Properties predicted by machine learning for possibly hypothetical materials:

- Zn2Cu [I4/mmm]: ML-optB86b-vdW density of states at the Fermi level 0.237 per eV per atom
- ScB3O6 [P6_3/m], 300 K: ML-r2SCAN median mean free path of heat carriers 9.5 nm